ML estimates for real and hypothetical materials (not calculations):

compound & symmetry & functional & unscreened plasma energy of free electrons [eV] \\
\hline
V$_4$CuC$_2$P & #166 & ML-DFT (r2SCAN) & 2.89 \\
Ni$_2$Cu$_3$Al$_8$ & #65 & ML-DFT (r2SCAN) & 6.43 \\
Zr2ZnB2Ir & No. 164 & ML-DFT (r2SCAN) & 3.86 \\
Ca$_2$YCu$_2$Al$_7$ & #166 & ML-DFT (r2SCAN) & 4.38 \\
Ru2PtSb6 & P-31m & ML-DFT (r2SCAN) & 2.85 \\
BaTaFe & R3 & ML-DFT (r2SCAN) & 2.00 \\
Ba$_5$Al$_2$Zn$_2$AgPt & #123 & ML-DFT (r2SCAN) & 2.63 \\
YCu5Co7 & Imm2 & ML-DFT (r2SCAN) & 4.00 \\
MgHf$_3$B$_4$ & #47 & ML-DFT (r2SCAN) & 3.62 \\
Ba$_3$Ga$_6$FeCo$_3$Cu$_8$ & #123 & ML-DFT (r2SCAN) & 3.02 \\
La$_3$AlSn$_2$ & #156 & ML-DFT (r2SCAN) & 1.74 \\
ZrNiRuZn & #119 & ML-DFT (r2SCAN) & 3.49 \\